Estimated by a model fitted to DFT

tetragonal MoSi$_2$(110) on a trigonal Co$_2$AlSi$_2$(01$\bar{1}$1) substrate / ML-predicted r2SCAN+rVV10 / ideal work of separation 3.15 J/m²
R-3m Bi(0001) on Fm-3m BaO(100) / ML-predicted r2SCAN+rVV10 (remark: this method failed a lab check: work of separation) / ideal work of separation 0.37 J/m²
tetragonal Ti$_2$N(110) on a hexagonal Hf$_2$S(0001) substrate / ML-predicted r2SCAN+rVV10 / ideal work of separation 3.73 J/m²
face-centered cubic Al(111) on a cubic TaN(100) substrate / ML-predicted r2SCAN+rVV10 / ideal work of separation 1.87 J/m²
hexagonal La(0001) on a tetragonal Nb$_4$O$_5$(201) substrate / ML-predicted r2SCAN+rVV10 / ideal work of separation 2.02 J/m²
Fm-3m InTe(110) on Fm-3m ThSe(100) / ML-predicted r2SCAN+rVV10 / ideal work of separation 1.16 J/m²
rhombohedral KLaTe$_2$(0001) on a trigonal CaI$_2$(0001) substrate / ML-predicted r2SCAN+rVV10 / ideal work of separation 0.15 J/m²
TiAl(101) on CaCO3(10−14) (calcite structure) / ML-predicted r2SCAN+rVV10 (remark: this method failed a lab check: a work of adhesion's change between two substrates) / ideal work of separation 0.96 J/m²